Estimated by a model fitted to DFT

ML-predicted HSE06 gives a nearest-neighbor pair of manganese at a boron site and an aluminum atom occupying a boron site in h-BN a complex binding energy for total charge -1 of 0.32 eV. ML-predicted HSE06 gives the Al_Zn-N_O complex in wurtzite ZnO [P63mc] a reaction energy gain for Al_Zn(+1) + N_O(-1) → Al_Zn–N_O(0) of 0.85 eV. surrogate HSE06 gives a complex of the Zr_Al substitutional defect and Sb on the Al sublattice at nearest-neighbour separation in corundum (Al2O3) a reaction energy gain for Sb_Al(+2) + Zr_Al(+1) → Sb_Al–Zr_Al(+3) of -0.73 eV. ML-predicted HSE06 gives an extra Li atom between lattice sites next to Zn on the Al sublattice in wurtzite AlN [P63mc] an association energy for Zn_Al(-1) + Li_i(+1) → Zn_Al–Li_i(0) of 0.91 eV. ML-HSE06 gives a Cu_i interstitial paired with an extra, interstitial Fe atom in C [Fd-3m] a binding energy (attraction positive) for Cu_i(-1) + Fe_i(0) → Cu_i–Fe_i(-1) of 1.94 eV. ML-predicted HSE06 predicts that a vacancy on the O sublattice and one N atom in an interstitial position on neighbouring sites in β-Ga2O3 has a binding energy, neutral complex from neutral partners of 1.63 eV. estimated HSE06 gives the W_Hf-V_Hf pair in HfZrO4 [Pc] (an ordered alloy) an energy lowering upon pairing, W_Hf(0) + v_Hf(-4) → W_Hf–v_Hf(-4) of 0.17 eV. estimated HSE06 predicts that the nearest-neighbour configuration of one Cu atom in an interstitial position and P occupying one Si site in diamond cubic Si [Fd-3m] has a binding energy (positive if they attract) (P_Si(+1) + Cu_i(0) → P_Si–Cu_i(+1)) of 0.05 eV. estimated HSE06 predicts that S substituting for O as a nearest neighbour of K at an interstitial site in m-HfO2 has a binding energy of the pair in charge state +1 of 0.16 eV. ML-predicted HSE06 gives a single H interstitial and one La atom in place of a host Sn atom on neighbouring sites in litharge-type SnO an energy released by the reaction La_Sn(-1) + H_i(+1) → La_Sn–H_i(0) of 0.61 eV. ML-HSE06 predicts that La substituting for Hf paired with Ta on the Hf site in zircon-type HfSiO4 has an association energy for La_Hf(-1) + Ta_Hf(0) → La_Hf–Ta_Hf(-1) of 0.11 eV. ML-estimated HSE06 predicts that a single Mg atom replacing Si paired with one In atom in place of a host Si atom at nearest-neighbour distance in beta-Si3N4 has a binding energy associated with In_Si(-1) + Mg_Si(-2) → In_Si–Mg_Si(-3) of -1.33 eV.